All results below come from a machine-learned surrogate that estimates what the named method would give; none is a calculation or measurement. Some random noise has been added.

With the ML-estimated HSE06 functional, the neutral-state binding energy for Y at a site normally held by Ge paired with substitutional Br on the Ge site at nearest-neighbour distance in Ge (Fd-3m) works out to 3.4 eV.
Going by ML-estimated HSE06, the neutral-pair binding energy for the nearest-neighbour configuration of a substitutional F atom and a single Mg atom replacing Ge in germanium should be 2.98 eV.
The short answer is that the ML-estimated HSE06 incremental interstitial binding energy for the defect in Si made by adding a single Zr interstitial to the S4V complex (remark: all defects neutral) is about 1.5 eV.
For vanadium on the Si sublattice as a nearest neighbour of one Sc atom in place of a host Si atom in Si, ML-estimated HSE06 gives the binding energy (neutral pair relative to its separate neutral parts, positive if bound) as 3.4 eV.
For a defect pair in Ge (Fd-3m) with a single S interstitial next to one Fe atom in an interstitial position, the ML-estimated HSE06 neutral-state binding energy is 1.1 eV.
We report the ML-estimated HSE06 neutral-pair binding energy (positive when the pair is more stable than its separate neutral parts) for one Cu atom in an interstitial position as a nearest neighbour of one Nb atom in an interstitial position in Si as about 0.8 eV.
The binding energy (energy released when two neutral defects form a neutral pair) obtained with ML-estimated HSE06 for Ge containing Mo at a site normally held by Ge and a single Au interstitial as nearest neighbours is about 1.08 eV.
Checked the ML-estimated HSE06 trapping energy (energy released when the neutral cluster binds one more neutral interstitial) for the complex formed when an extra Ta atom between lattice sites joins a single BeV defect in Ge (Fd-3m) and got 3.25 eV.
Within the ML-estimated HSE06 approximation, the sequential binding energy (energy with which the preformed neutral cluster holds one further neutral interstitial) for a single Au interstitial bound to a complex of one vacancy and three Mg on adjoining lattice sites in silicon takes the value 3.7 eV.
Result for one B atom in an interstitial position and a single S atom replacing Si side by side in silicon (remark: all defects neutral), ML-estimated HSE06 level, defect-pair binding energy: 2.9 eV.
Note that the ML-estimated HSE06 defect-pair binding energy (all species neutral, positive for attraction) for a defect pair in SiGe, ordered as zinc blende (the real alloy is random) with the Fe_i defect next to one Ni atom in place of a host Ge atom is about 1.6 eV.
We consider a complex of one vacancy and two Sn on adjoining lattice sites in germanium after capturing one S atom in an interstitial position, for which the ML-estimated HSE06 interstitial trapping energy (energy before capture minus energy after, neutral charge states throughout) is 3.1 eV.
The ML-estimated HSE06 functional places the defect-pair binding energy (all species neutral, positive for attraction) for the 1NN complex of the Ta-on-Ge substitution with substitutional Be on the Si site in SiGe (F-43m) at 1.46 eV.
The value we adopt for the ML-estimated HSE06 neutral-interstitial binding energy of the complex formed when Cr at an interstitial site joins the vacancy-dopant cluster CV in germanium is 4.4 eV.
